{"compound": "rhombohedral SrCo₂PdNb₄ intermetallic", "space_group": "No. 166", "method": "ML-DFT-r2SCAN", "ω_p,min [eV]": 1.29}
{"compound": "rhombohedral aluminum zirconium nitride (Al₂Zr₅N₃)", "space_group": "No. 166", "method": "ML-DFT-r2SCAN", "ω_p,min [eV]": 2.39}
{"compound": "rhombohedral YAg₂Sn₅Pd₁₁ intermetallic", "space_group": "No. 166", "method": "ML-DFT-r2SCAN", "ω_p,min [eV]": 3.60}
{"compound": "trigonal hafnium chromium rhodium nitride (HfCr₂RhN)", "space_group": "No. 162", "method": "ML-DFT-r2SCAN", "ω_p,min [eV]": 2.04}
{"compound": "orthorhombic sodium molybdenum selenide (NaMo₃Se₃)", "space_group": "No. 62", "method": "ML-r²SCAN+rVV10", "ω_p,min [eV]": 0.21}
{"compound": "orthorhombic nickel carbide (Ni₂C)", "space_group": "No. 58", "method": "ML-DFT-r2SCAN", "ω_p,min [eV]": 3.69}
{"compound": "Ca4Al4InAg9Rh", "space_group": "P4/mmm", "method": "ML-DFT-r2SCAN", "ω_p,min [eV]": 4.02}
{"compound": "rhombohedral AgZn₃ intermetallic", "space_group": "No. 166", "method": "ML-DFT-r2SCAN", "ω_p,min [eV]": 7.20}
{"compound": "orthorhombic Ba₂IrPtIn₄ intermetallic", "space_group": "No. 38", "method": "ML-DFT-r2SCAN", "ω_p,min [eV]": 3.01}
{"compound": "tetragonal CaPt₄Sc₄ intermetallic", "space_group": "No. 86", "method": "ML-DFT-r2SCAN", "ω_p,min [eV]": 2.69}
{"compound": "tetragonal Fe₂Rh₄SbSi", "space_group": "No. 123", "method": "ML-DFT-r2SCAN", "ω_p,min [eV]": 4.02}
{"compound": "SrMg3Fe4Rh2", "space_group": "P3", "method": "ML-DFT-r2SCAN", "ω_p,min [eV]": 2.37}